Compound & Functional & Remark & Energy of formation ΔE$_f$ [eV/atom] \\
\hline
a-(SiO$_2$)$_{0.653}$(MgO)$_{0.295}$(K$_2$O)$_{0.053}$ & ML-r²SCAN+rVV10 & a learned potential made the glass & -2.95 \\
amorphous Al53La26Y17Hf4 oxide & ML-r²SCAN+rVV10 & a learned potential made the glass & -3.51 \\
a-(ZrO$_2$)$_{0.675}$(Nb$_2$O$_5$)$_{0.325}$ & ML-r²SCAN+rVV10 & a learned potential made the glass & -3.24 \\
a-Hf$_{0.91}$Zr$_{0.09}$O$_{0.8}$N$_{0.8}$ & ML-r²SCAN+rVV10 & a learned potential made the glass & -2.69 \\
a-(Ta$_2$O$_5$)$_{0.76}$(La$_2$O$_3$)$_{0.24}$ & ML-r²SCAN+rVV10 & a learned potential made the glass & -3.23 \\
a-Hf$_{52}$B$_{11}$N$_{23}$H$_{14}$ (mass density 2.419 g cm⁻³) & ML-r²SCAN+rVV10 & a learned potential made the glass & -0.90 \\
a-(In$_2$O$_3$)$_{0.307}$(WO$_3$)$_{0.353}$(SiO$_2$)$_{0.34}$ & ML-r²SCAN+rVV10 & a learned potential made the glass & -2.25 \\
amorphous Al47Sc28La25 oxide & ML-r²SCAN+rVV10 & a learned potential made the glass & -3.54 \\
a-(Al$_2$O$_3$)$_{0.419}$(La$_2$O$_3$)$_{0.132}$(SiO$_2$)$_{0.248}$(MgO)$_{0.202}$ & ML-r²SCAN+rVV10 & a learned potential made the glass & -3.26 \\
a-(CaO)$_{0.466}$(TiO$_2$)$_{0.28}$(GeO$_2$)$_{0.218}$(P$_2$O$_5$)$_{0.036}$ & ML-r²SCAN+rVV10 & a learned potential made the glass & -2.96 \\
Fe$_{70}$Co$_{14}$B$_9$P$_7$ metallic glass & ML-r2SCAN & a learned potential made the glass & -0.01 \\
a-(SiO$_2$)$_{0.53}$(HfO$_2$)$_{0.33}$(ZrO$_2$)$_{0.14}$ & ML-r²SCAN+rVV10 & a learned potential made the glass & -3.27 \\
a-Si$_{52}$C$_{38}$H$_{10}$ (at.%, mass density 1.963 g cm⁻³) & ML-r²SCAN+rVV10 & a learned potential made the glass & 0.30 \\
W$_{87}$Sc$_7$Sr$_6$ metallic glass & ML-r2SCAN & a learned potential made the glass & 0.51 \\
a-Hf$_{0.68}$La$_{0.32}$O$_{1.503}$N$_{0.225}$ & ML-r²SCAN+rVV10 & a learned potential made the glass & -3.48 \\
a-(HfO$_2$)$_{0.45}$(ZrO$_2$)$_{0.346}$(SiO$_2$)$_{0.157}$(Al$_2$O$_3$)$_{0.047}$ & ML-r²SCAN+rVV10 & a learned potential made the glass & -3.53 \\
a-(Al$_2$O$_3$)$_{0.62}$(Na$_2$O)$_{0.38}$ & ML-r²SCAN+rVV10 & a learned potential made the glass & -2.90 \\
a-Ge$_{27}$As$_{68}$S$_5$ & ML-r²SCAN+rVV10 & a learned potential made the glass & 0.07 \\
a-Pb$_{12}$Ge$_{11}$As$_{22}$Se$_{55}$ & ML-r²SCAN+rVV10 & a learned potential made the glass & -0.16 \\
amorphous Mg53La47 oxide & ML-r²SCAN+rVV10 & a learned potential made the glass & -3.25 \\
amorphous Sb50Se40Te6S4 & ML-r²SCAN+rVV10 & a learned potential made the glass & -0.10 \\
amorphous Ni84Ti16 oxide & ML-r²SCAN+rVV10 & a learned potential made the glass & -1.86 \\
a-(SnO$_2$)$_{0.851}$(La$_2$O$_3$)$_{0.086}$(In$_2$O$_3$)$_{0.063}$ & ML-r²SCAN+rVV10 & a learned potential made the glass & -2.03 \\
Ag$_{65}$Sb$_{35}$ metallic glass & ML-r²SCAN+rVV10 & a learned potential made the glass & 0.16 \\
amorphous Si47Zn41Al12 oxide & ML-r²SCAN+rVV10 & a learned potential made the glass & -2.53 \\
amorphous Ti46Ni45P9 oxide & ML-r²SCAN+rVV10 & a learned potential made the glass & -2.64 \\
a-Ti$_{0.63}$Ca$_{0.32}$Y$_{0.05}$O$_{0.71}$N$_{0.63}$ & ML-r²SCAN+rVV10 & a learned potential made the glass & -2.49 \\
Fe$_{75}$Co$_{18}$Zr$_7$ metallic glass & ML-r2SCAN & a learned potential made the glass & 0.06 \\
a-Ga$_{11}$Ge$_{20}$Sb$_9$Se$_{60}$ & ML-r²SCAN+rVV10 & a learned potential made the glass & -0.30 \\
amorphous Ge87Ti13 oxide & ML-r²SCAN+rVV10 & a learned potential made the glass & -1.90 \\
a-In$_{32}$As$_{28}$Sb$_{40}$ & ML-r²SCAN+rVV10 & a learned potential made the glass & -0.06 \\
a-(SiO$_2$)$_{0.796}$(P$_2$O$_5$)$_{0.105}$(GeO$_2$)$_{0.099}$ & ML-r²SCAN+rVV10 & a learned potential made the glass & -2.70 \\